Values estimated by a neural network for known or invented materials (not first-principles results):

Crystal	Space group	Case	Theory	Remark	Result
amorphous Al₀.₅₇Ti₀.₄₃O₁.₇₁	-	-	ML-r²SCAN+rVV10	a learned potential made the glass	tensile modulus 145 GPa
RhBi7O16	R-3	-	ML-r²SCANh	-	formation energy -0.99 eV/atom
orthorhombic Al₃Ba₃Si₂(011) surface	Cmcm, no. 63	-	ML-RPBE	-	RPBE-calculated hydrogen adsorption energy ΔE_H* -0.45 eV
β-Al₀.₂₅Ga₁.₇₅O₃/β-Y₂O₃ heterojunction, (2̄01) orientation, at the in-plane lattice constant of β-In₀.₂₅Ga₁.₇₅O₃	-	-	an ML model of a dielectric-dependent hybrid + SOC	this method failed a lab check	ΔEc (β-Y₂O₃ relative to β-Al₀.₂₅Ga₁.₇₅O₃) 1.84 eV
amorphous Zr₀.₅₁La₀.₄₄Hf₀.₀₅O₁.₇₈	-	-	ML-r²SCAN	a learned potential made the glass	dielectric constant κ (static) 24.6
Al(111)/BiOF(001) interface	-	-	ML-r²SCAN+rVV10	this method failed a lab check	ideal work of separation 0.62 J/m^2
Sc5CuSiSO8	Cc	at 300 K	ML-r²SCAN	-	lattice thermal conductivity κl in the absence of isotopic disorder 2.79 W/mK
Si₀.₀₆₂₅Ge₀.₉₃₇₅/Al₀.₃₁₂₅Ga₀.₆₈₇₅As₀.₆₂₅P₀.₃₇₅ heterojunction, (001) orientation, at the in-plane lattice constant of Si	-	-	ML-HSE06 + SOC	this method failed a lab check	ΔEv (Si₀.₀₆₂₅Ge₀.₉₃₇₅ relative to Al₀.₃₁₂₅Ga₀.₆₈₇₅As₀.₆₂₅P₀.₃₇₅) 0.94 eV
tetragonal BC₂Y₂(110) surface	I4/mmm, no. 139	-	an ML model of the study of adsorption in HSE06 (starting from r²SCAN's structures)	-	HSE06 adsorption energy of CO -1.53 eV
In₀.₆₈₇₅Al₀.₁₂₅Ga₀.₁₈₇₅As₀.₈₇₅Sb₀.₁₂₅/Al₀.₅Ga₀.₅As₀.₃₇₅Sb₀.₆₂₅ heterojunction, (001) orientation, at the in-plane lattice constant of GaSb	-	-	ML-HSE06 + SOC	this method failed a lab check	ΔEv (In₀.₆₈₇₅Al₀.₁₂₅Ga₀.₁₈₇₅As₀.₈₇₅Sb₀.₁₂₅ relative to Al₀.₅Ga₀.₅As₀.₃₇₅Sb₀.₆₂₅) -0.16 eV
I4/mmm MoSi2(110) on R-3m SrCN2(01-12)	-	-	ML-r²SCAN+rVV10 with HSE06 band edges	this method failed a lab check	barrier height ΦBn 1.65 eV
K₀.₅Na₀.₅TaO₃/AgNbO₃ heterojunction, (001) orientation, at the in-plane lattice constant of Ba₀.₅Pb₀.₅TiO₃	-	-	an ML model of a dielectric-dependent hybrid + SOC	this method failed a lab check	ΔEc (AgNbO₃ relative to K₀.₅Na₀.₅TaO₃) -0.74 eV
YSi contact to InGaP₂(001)	-	-	ML-r²SCAN	-	interfacial energy γ -0.68 J/m^2
Zr5CIn3	Pnma	-	ML-r²SCAN	-	shear modulus 53 GPa
orthorhombic CaGeS₂(011) surface	Pmc2₁, no. 26	-	ML-r²SCAN+rVV10	-	surface energy γ 0.61 J/m^2
amorphous silicon yttrium magnesium titanium oxynitride (Y/(Si+Y+Mg+Ti) = 0.16, Mg/(Si+Y+Mg+Ti) = 0.12, Ti/(Si+Y+Mg+Ti) = 0.07, N/(N+O) = 0.12)	-	-	an ML model of a learned potential	-	mass density (ρ) 2.99 g/cm3